Surrogate-model predictions

2H-WSe2 (space group P63/mmc), gallium replacing a tungsten atom paired with zinc in place of one tungsten atom
functional: ML-HSE06
binding energy for Ga_W(+1) + Zn_W(0) → Ga_W–Zn_W(+1): 0.72 eV

CaF2 (space group Fm-3m), Si_i in charge state +2, fluorite-type
functional: ML-r2SCAN
migration barrier: 1.55 eV

Sc2O3, Br atom at an interstitial site in the +3 charge state, bixbyite
functional: surrogate HSE06
rate-limiting migration barrier: 1.86 eV

monoclinic HfO2, vacant Hf site with a single O interstitial as its nearest neighbour
functional: ML-predicted HSE06
remark: shallow levels aren't counted
transition level above valence band (+1/0): 1.06 eV

C (space group Fd-3m), Sb_C-V_C pair with charge +1, diamond-cubic
functional: ML-r2SCAN
migration barrier: 10.88 eV

α-quartz SiO2, K_Si-P_Si pair
functional: estimated HSE06
binding energy (Fermi level at mid-gap): 3.22 eV

molybdenite (MoS2) (space group P63/mmc), Li on Mo's site next to interstitial K
functional: estimated HSE06
remark: shallow levels aren't counted
-1/-2 charge-state transition energy above the VBM: 0.61 eV

β-Ga2O3, nearest-neighbor pair of a Ga_i interstitial and a missing O atom
functional: surrogate HSE06
binding energy for all-neutral constituents: 1.12 eV

4H-SiC, P_Si-V_Si complex
functional: ML-estimated HSE06
binding energy (Fermi level at the conduction band's bottom): 1.92 eV

Si2N2O (space group Cmc21), first-neighbour pair formed by Ga at a site normally held by Si and Na at an interstitial site
functional: ML-predicted HSE06
remark: shallow levels aren't counted
E_C − ε(+1/0): 6.43 eV

zinc-blende GaP (space group F-43m), nearest-neighbor pair of Zn replacing a Ga atom and Ta in place of one Ga atom
functional: surrogate HSE06
equilibrium binding energy at the valence band's top: 0.69 eV

bixbyite Y2O3, complex of a K_Y substitution and a N atom at an interstitial site
functional: surrogate HSE06
equilibrium binding energy at the conduction band's bottom: -1.4 eV

GeO2 (space group P42/mnm), indium migration by the interstitial mechanism, rutile, charge +3
functional: ML-estimated HSE06
migration barrier: 0.57 eV

wurtzite BeO, Li interstitial beside Re in place of one Be atom
functional: surrogate HSE06
binding energy of the complex formed via Re_Be(+2) + Li_i(+1) → Re_Be–Li_i(+3): -1.37 eV

wurtzite GaN, Fe at a site normally held by Ga immediately neighbouring an extra C atom between lattice sites
functional: ML-HSE06
binding energy of the complex formed via Fe_Ga(0) + C_i(+1) → Fe_Ga–C_i(+1): 0.82 eV

zinc-blende GaAs, nearest-neighbour configuration of Cl substituting for As and substitutional Cl on the As site
functional: surrogate HSE06
fixed-charge binding energy (q = +4): -0.9 eV

bixbyite In2O3, missing In atom beside Y on the In site
functional: ML-predicted HSE06
remark: shallow levels aren't counted
transition level above valence band (+1/0): 0.85 eV

La2O3 (space group P-3m1), migration of interstitial Ni, hexagonal, charge +1
functional: estimated HSE06
hopping barrier for long-range diffusion: 0.72 eV

monoclinic ZrO2 (space group P21/c), Fe_Zr-F_i complex
functional: ML-estimated HSE06
fixed-charge binding energy for Fe_Zr(-1) + F_i(-1) → Fe_Zr–F_i(-2): -0.06 eV

zinc-blende SiGe, interstitial C next to interstitial Ni, an ordered alloy
functional: surrogate HSE06
reaction energy gain for C_i(-2) + Ni_i(0) → C_i–Ni_i(-2): 0.81 eV

α-Al2O3, Ca at a site normally held by Al paired with a single Hf atom replacing Al at nearest-neighbour distance
functional: ML-predicted HSE06
remark: shallow levels aren't counted
E(+2/+1) − E_VBM: 0.31 eV

rutile SnO2, Ca on Sn's site next to Zn on Sn's site
functional: estimated HSE06
binding energy associated with Ca_Sn(-2) + Zn_Sn(-2) → Ca_Sn–Zn_Sn(-4): -1.5 eV

BN (space group F-43m), C_N-Ta_B pair
functional: ML-estimated HSE06
E_B (neutral): 4.36 eV

YF3 (space group Pnma), Ga migration by the vacancy mechanism, orthorhombic, on F's site, paired with a vacancy of F, charge -1
functional: ML-HSE06
migration barrier: 1.65 eV